Estimates, from a fitted model

compound | ML-estimated incompressibility [GPa]
CrLiSe2: 52
Bi2CaCu2S8Sr2: 51
CrIr (space group Pmma): 266
Ce3CoSi2 (space group No. 62): 61
Ca3Ga4Ge6: 57
ZnLi2O2: 90
Cs2CrS4 (space group Pnma): 14.8
PrSm6Ti6TlTe23: 44.7
Li3TaO8: 63
Mn2Tl1.6Cd0.4O7 (space group No. 227): 202
In2Fe4O9: 188
CaSeS4: 31.3
MgAl4H14: 32.9
Ru0.7Fe0.3CO3 (space group No. 167): 118
RhPd2: 212
Zn0.99Mg0.01Fe2O4: 176
LuCuGa2: 97
K1.97Rb0.03Se: 18.6
MnAgBiGa2Se6: 37.7
VRhO2: 202
Sn2TeO7: 186
Ir5N4: 321
Mn2C: 177
Mg2Zr: 61